Estimated by a model fitted to DFT

surrogate r2SCAN+rVV10 predicts that P63/mcm Hf5Ge3(10-10) on R-3m Bi(01-12) has a work of separation of 2.28 J/m2.